Machine-learning estimates, not calculations

estimated HSE06 run on baddeleyite-type HfO2, nearest-neighbor pair of a copper interstitial and phosphorus at an oxygen site finished: binding energy (positive if they attract) (P_O(+2) + Cu_i(+2) → P_O–Cu_i(+4)) = 0.11 eV